Approximate values: calculated results with some random noise added.

The (0/-) level relative to the valence band maximum obtained with approximate DFT (r2SCAN) for the complex formed by a substitutional vanadium impurity at the silicon site and the carbon vacancy in 4H-SiC is 1.20 eV.
With the approximate DFT (r2SCAN) functional, the interface segregation energy with respect to a bulk-like site in GaP for the fluorine interstitial defect at the interface formed by GaP on the (001) face of silicon (sheet concentration of 1.69×10¹⁴ atoms/cm²) works out to -0.54 eV.
With exchange and correlation described by approximate DFT (r2SCAN), the free energy change per solute atom on segregation from the bulk to grain boundaries for Sr solute in Au at 600 K is -0.87 eV.
Within approximate hybrid DFT (HSE06), the metastable (3+/2+) level's depth below the conduction band minimum for the complex formed by a substitutional tantalum impurity at the hafnium site and the oxygen self-interstitial in monoclinic ordered Hf0.5Zr0.5O2 (Pc, no. 7, ordered arrangement of the alloy atoms) (remark: the host may rearrange around Ta_Hf–O_i(+3)) comes to 5.1 eV.
Estimated lowest energy found relative to the nearest-neighbour configuration for defects 3.82 Å apart in charge state +1 for the complex formed by a substitutional nitrogen impurity at the oxygen site and the oxygen vacancy in rutile GeO2 (approximate DFT (r2SCAN)): about 0.66 eV.
Estimated ideal work of separation (unrelaxed) for a nickel(110) contact to ML titanium trisulfide (remark: the sheet didn't stay whole) (approximate r2SCAN+rVV10): about 2.7 J/m².
Next is W on In's site next to interstitial F in InGaZnO4 (P2/m, an ordered alloy), where approximate hybrid DFT (HSE06) puts the (2+/+) level relative to the valence band maximum at about 2.05 eV.
In approximate DFT (r2SCAN), the (2+/+) level relative to the valence band maximum associated with Se on Si's site next to Te on Si's site in diamond cubic Si (Fd-3m) is about 0.44 eV.
Approximate HSE06 with spin–orbit coupling puts the electron Schottky barrier shift ΔφBn for substitutional Sb on Si site 1 (1 Ge and 3 Si neighbours) in plane 4 of the a-Ti0.50(Si,Ge)0.50/Si0.5Ge0.5 contact (wide sample 6) at -0.4 eV.
For a Σ27(115) Rh GB with B_i in cavity 1, the grain boundary segregation energy per defect at the approximate r2SCAN (Ansatz, on a learned potential's structure, mesh ang: 36) level of theory is about -0.85 eV.
Using approximate HSE06 with spin–orbit coupling, we find that the Ec(In0.1875Ga0.8125As0.125Sb0.875) - Ec(AlSb) for the aluminum antimonide/In0.1875Ga0.8125As0.125Sb0.875 heterojunction on GaSb(110) is -0.76 eV.
